Surrogate-model predictions

1. S-terminated 211 MAX-structured Ti$_2$SC(0001)/CuAu(101) interface: estimated r2SCAN+rVV10 (remark: this method has passed no lab check, and failed one on pairs that react) reversible work per unit area to separate the interface into two free surfaces 1.5 J m⁻²
2. I-4 ZnIn2Se4(100) on Fm-3m LiF(100): estimated r2SCAN+rVV10 work per unit area to separate the interface into two free surfaces 0.1 J m⁻²
3. tetragonal Ca$_4$Sb$_2$O(001) on orthorhombic LaRhO$_3$(001): estimated r2SCAN+rVV10 work per unit area to separate the interface into two free surfaces 1.4 J m⁻²
4. Fe2P-structured Pd$_2$Si(0001)/Sn(100) interface: estimated r2SCAN+rVV10 (remark: this method has passed no lab check, and failed one on pairs that react) reversible work per unit area to separate the interface into two free surfaces 2 J m⁻²
5. cubic Ni$_3$Si(100) on orthorhombic CaSnO$_3$(010): estimated r2SCAN+rVV10 (remark: this method failed a lab check: work of separation) work per unit area to separate the interface into two free surfaces 2.5 J m⁻²
6. hexagonal Zr$_5$Si$_3$(10$\bar{1}$0) on rhombohedral BaTiO$_3$(11$\bar{2}$0): estimated r2SCAN+rVV10 (remark: this method failed a lab check: work of separation) work per unit area to separate the interface into two free surfaces 2.4 J m⁻²
7. tetragonal Hf$_3$Ge$_2$(111) on tetragonal MnPt(110): estimated r2SCAN+rVV10 work per unit area to separate the interface into two free surfaces 3.6 J m⁻²
8. cubic LaRu$_2$(110) on cubic GaAs(100): estimated r2SCAN+rVV10 (remark: this method failed a lab check: work of separation) work per unit area to separate the interface into two free surfaces 2.5 J m⁻²